Estimated by a model fitted to DFT

[surrogate r2SCAN+rVV10] cubic AuZn(100)/tetragonal SrNb4O6(001) stack: ideal work of separation = 1.37 J m⁻²
[surrogate r2SCAN+rVV10] tetragonal Ta2Si(112)/cubic Pd13Te3(111) stack: ideal work of separation = 4.76 J m⁻²
[surrogate r2SCAN+rVV10] Ag(001) deposited on FeB-type ZrSi(111) (remark: this method has passed no lab check, and failed one on pairs that react): ideal work of separation = 2.17 J m⁻²
[surrogate r2SCAN+rVV10] tetragonal FePt(100)/tetragonal YSi2(103) stack: ideal work of separation = 3.5 J m⁻²